Formula & Space group & Theory & Bulk modulus [GPa] \\
\hline
TaNb$_2$Te$_3$PtW$_3$ & I$\bar{4}$m2 & ML-r²SCAN & 76 \\